Estimates, from a fitted model

Columns: ML-estimated C44 [gigapascals]; ML-estimated coefficient of thermal expansion [10⁻⁶/K]; ML-estimated bulk modulus K [gigapascals]; ML-estimated thermal conductivity [W/(m K)]
Zr3B10Si4Co29: 125 11 225 7.1
AgBiRb2Br6: 7.7 25 23.4 0.366
Nb4Ta15Si3B12: 200 6.6 264 37.1
Cd2.045Mg0.88Ca0.081Ba0.069Al1.9Si3O12: 72 6.6 155 2.73
Fe0.82Ga0.18: 99 12 145 30.1
K2SBr6: 9.4 39 16.4 0.71
Ir0.75Co0.25: 209 8 310 69
AgCo3Mn3GdGe4: 68 13 122 9.0
Ni2HoB2N: 74 9 205 22.4
FeGa0.06Si0.94 (P213, No. 198): 131 11 184 8.4
Pd2Zr (Fd-3m, No. 227): 60 12 155 13.7
Mn3Al2Ge3O12: 89 6.3 172 3.92
MoC: 246 4.9 351 130
Fe2.4Ga0.6O4: 62 10 187 6.2
ScCl2: 8.5 23 24.7 5.4
Cr0.04Ni0.96: 134 13 194 75
BiRb2NaCl6 (Fm-3m, No. 225): 9.2 31 19.8 0.52
Fe2Mg: 50 13 101 21.2
Ga3YbCa3O9: 48.0 6.6 118 4.06
Er2SiP2O10: 64 6.9 156 3.60
CuRbF3: 28.0 20 48.5 2.03
Zn0.6956Ni0.0444Fe0.18Mg0.08Al2O4 (Fd-3m, No. 227): 146 6.6 213 7.3
Ru0.5Se0.5: 63 11 143 9.7
GaCO4: 24.7 12 44.1 4.11
RbCl0.2I0.8: 3.35 42 12.3 1.52
ErIr4Ge0.99In0.01: 102 8.0 242 6.1
HNiTi: 81 11 160 21.2
PtZnO2: 48.2 7.0 195 47.2
CeSi3: 71 12 93 18.0
BaCl: 12.2 30 31.2 27.0
V0.69Al0.31: 92 9 145 15.2
Ti0.36Al1.64: 70 15 98 21.1